Surrogate-model predictions

## α-Al2O3, Ag in place of one Al atom next to a N atom occupying an O site
ML-predicted HSE06 results
binding energy associated with Ag_Al(-1) + N_O(0) → Ag_Al–N_O(-1): 0.99 eV